Machine-learning estimates, not calculations

Calculations on Al$_3$Sc (111) on a TiO$_2$ (101) (anatase structure) substrate with ML-estimated r2SCAN+rVV10 (remark: this method failed a lab check: a work of adhesion's change between two substrates) yield an ideal work of separation of 1.32 J m-2.
With ML-estimated r2SCAN+rVV10, we obtain for Fm-3m Ir(110) on Fd-3m Ag2MoO4(110) (remark: this method failed a lab check: work of separation) an ideal work of separation of 2.28 J m-2.
Calculations on P-62m Pd2Si(11-21) on Im-3m Fe(110) with ML-estimated r2SCAN+rVV10 yield an ideal work of separation of 3.78 J m-2.
Calculations on P63/mmc Pt2Si3(0001) on F-43m BAs(110) with ML-estimated r2SCAN+rVV10 (remark: this method failed a lab check: work of separation) yield an ideal work of separation of 1.87 J m-2.
With ML-estimated r2SCAN+rVV10, we obtain for TiIr$_3$ (111)/Li$_2$AgSb (110) (remark: this method failed a lab check: work of separation) an ideal work of separation of 2.53 J m-2.
With ML-estimated r2SCAN+rVV10, we obtain for Zr (0001) on a Zr-terminated SrZrO$_3$ (010) (orthorhombic perovskite structure) substrate (remark: this method failed a lab check: a work of adhesion's change between two substrates) an ideal work of separation of 2.06 J m-2.
With ML-estimated r2SCAN+rVV10, we obtain for Zn(0001) on Ni2Si(100) (Co2Si structure) (remark: this method has passed no lab check, and failed one on pairs that react) an ideal work of separation of 2.59 J m-2.
Calculations on InP (110)/LiZnN (110) with ML-estimated r2SCAN+rVV10 yield an ideal work of separation of 0.98 J m-2.
With ML-estimated r2SCAN+rVV10, we obtain for Zn (0001) on a TiB (210) (FeB structure) substrate (remark: this method has passed no lab check, and failed one on pairs that react) an ideal work of separation of 2.64 J m-2.
With ML-estimated r2SCAN+rVV10, we obtain for AlN (10$\bar{1}$0)/CaCd$_2$P$_2$ (10$\bar{1}$1) an ideal work of separation of 1.12 J m-2.
With ML-estimated r2SCAN+rVV10, we obtain for P6/mmm HfB2(0001) on P63mc ZnO(0001)A (remark: this method failed a lab check: work of separation) an ideal work of separation of 4.32 J m-2.
With ML-estimated r2SCAN+rVV10, we obtain for Nb$_3$Pt (110)/ZrMo$_2$ (110) an ideal work of separation of 5.63 J m-2.
Calculations on KMnF$_3$ (100)/LiAlSi (100) with ML-estimated r2SCAN+rVV10 yield an ideal work of separation of 2.09 J m-2.
With ML-estimated r2SCAN+rVV10, we obtain for LaSe (100)/Ra (110) an ideal work of separation of 0.73 J m-2.
Calculations on Mo (110)/ThO$_2$ (110) with ML-estimated r2SCAN+rVV10 (remark: this method failed a lab check: work of separation) yield an ideal work of separation of 1.3 J m-2.
Calculations on Ag (100)/NiSb$_2$ (101) with ML-estimated r2SCAN+rVV10 yield an ideal work of separation of 1.6 J m-2.